calcium silicon oxynitride glass (Si/(Ca+Si) = 0.4, N/(N+O) = 0.5) by ML-r²SCAN (remark: a learned potential made the glass) → static relative permittivity 12.7
La0.52P0.26B0.22O1.76 glass by ML-r²SCAN (remark: a learned potential made the glass) → static relative permittivity 14.4
amorphous Ti62Al38 oxide by ML-r²SCAN (remark: a learned potential made the glass) → static relative permittivity 20.4
amorphous Pd50Si44P6 oxide by ML-r²SCAN (remark: a learned potential made the glass) → static relative permittivity 8.2
Ta0.73Si0.17Ba0.1O2.265 glass by ML-r²SCAN (remark: a learned potential made the glass) → static relative permittivity 14.9
Si0.46P0.37Mg0.17O2.015 glass by ML-r²SCAN (remark: a learned potential made the glass) → static relative permittivity 4.63
Ba0.51Hf0.49O1.49 glass by ML-r²SCAN (remark: a learned potential made the glass) → static relative permittivity 15.3
amorphous Si41Nb26La22Ba11 oxide by ML-r²SCAN (remark: a learned potential made the glass) → static relative permittivity 13.0
amorphous Si65B21Mg14 oxide by ML-r²SCAN (remark: a learned potential made the glass) → static relative permittivity 4.43
Sn0.79Zr0.14Al0.04Sr0.03O1.95 glass by ML-r²SCAN (remark: a learned potential made the glass) → static relative permittivity 15.2
yttrium silicon aluminum oxynitride glass (Si/(Y+Si+Al) = 0.38, Al/(Y+Si+Al) = 0.14, N/(N+O) = 0.34) by ML-r²SCAN (remark: a learned potential made the glass) → static relative permittivity 13.7
amorphous Si62Ca30Mg8 oxide by ML-r²SCAN (remark: a learned potential made the glass) → static relative permittivity 7.13
amorphous B56H29C15 at 2.160 g/cm³ by ML-r²SCAN (remark: a learned potential made the glass) → static relative permittivity 10.9
amorphous Zr40Nb35Bi25 oxide by ML-r²SCAN (remark: a learned potential made the glass) → static relative permittivity 24.8
amorphous Ta36La22Hf22Te20 oxide by ML-r²SCAN (remark: a learned potential made the glass) → static relative permittivity 19.2
Ge0.71B0.29O1.855 glass by ML-r²SCAN (remark: a learned potential made the glass) → static relative permittivity 5.05
amorphous B87Mg13 oxide by ML-r²SCAN (remark: a learned potential made the glass) → static relative permittivity 4.31
Y0.49H0.51 glass (density 1.435 g/cm³) by ML-r²SCAN (remark: a learned potential made the glass) → static relative permittivity 12.6
In0.57Sn0.3Si0.13O1.715 glass by ML-r²SCAN (remark: a learned potential made the glass) → static relative permittivity 14.1
Al0.7Y0.3O1.5 glass by ML-r²SCAN (remark: a learned potential made the glass) → static relative permittivity 11.5
Zr0.66Nb0.04N0.3 glass (density 2.877 g/cm³) by ML-r²SCAN (remark: a learned potential made the glass) → static relative permittivity 17.9
amorphous K69Si31 oxide by ML-r²SCAN (remark: a learned potential made the glass) → static relative permittivity 7.6
Zn0.63P0.22W0.11Al0.04O1.57 glass by ML-r²SCAN (remark: a learned potential made the glass) → static relative permittivity 10.1
amorphous Hf60Al23W9Ba8 oxynitride with 20% N by ML-r²SCAN (remark: a learned potential made the glass) → static relative permittivity 17.1